| Compound | Symmetry | System | Method | Remark | Depth of the defect's deepest level from the nearer band edge [eV] |
|---|---|---|---|---|---|
| ordered In0.25Ga0.75N | Cm | substitutional Mn impurity at the In site (Mn_In) | ML-r²SCAN, against HSE06's band edges | - | 0.82 |
| La2SiO4Te | Pbcm | substitutional Ca impurity at the La site (Ca_La) | ML-r²SCAN, against HSE06's band edges | - | 0.442 |
| copper(I) tetrabromoaluminate | Pnma | substitutional Se impurity at the Br site (Se_Br) | ML-r²SCAN+rVV10, against HSE06's band edges | - | 1.79 |
| silica | P4_32_12 | substitutional N impurity at the O site (N_O) | ML-r²SCAN, against HSE06's band edges | - | 3.40 |
| spinel CdSc2S4 | - | substitutional Pb impurity at the Cd site (Pb_Cd) | ML-r²SCAN, against HSE06's band edges | - | 0.60 |
| Mg2SiO4 | Imma | interstitial H | ML-r²SCAN, against HSE06's band edges | - | 2.06 |
| LiZnGe3N5 | P21 | O on N's site | ML-r²SCAN, against HSE06's band edges | - | 0.53 |
| samarium magnesium palladium oxide (Sm2MgPdO6) | P2_1/c | substitutional Mn impurity at the Mg site (Mn_Mg) | ML-r²SCAN, against HSE06's band edges | 4f levels left out | 1.35 |
| lutetium magnesium sulfide (Lu2MgS4) | Fd-3m | H interstitial (H_i) | ML-r²SCAN+rVV10, against HSE06's band edges | - | 0.88 |
| lutetium tantalum oxide (LuTa3O9) | P2_1/m | Na interstitial (Na_i) | ML-r²SCAN, against HSE06's band edges | - | 0.377 |
| Ba3Ga3NbSi2O14 | P321 | interstitial Cu | ML-r²SCAN, against HSE06's band edges | - | 2.09 |
| ordered CuAlTe0.5Se1.5 | C2 | Zn interstitial (Zn_i) | ML-r²SCAN, against HSE06's band edges | - | 0.88 |
| La3Ga5O12 | Ia-3d | Mg on Ga's site | ML-r²SCAN, against HSE06's band edges | - | 1.01 |
| W2NCl9 | P21/c | interstitial Te | ML-r²SCAN+rVV10, against HSE06's band edges | - | 1.25 |
| Pb3CdBr8 | P63mc | In on Pb's site | ML-r²SCAN, against HSE06's band edges | - | 1.67 |
| yttrium titanium niobium oxide (YTiNbO6) | P2_1/c | Be interstitial (Be_i) | ML-r²SCAN, against HSE06's band edges | - | 0.81 |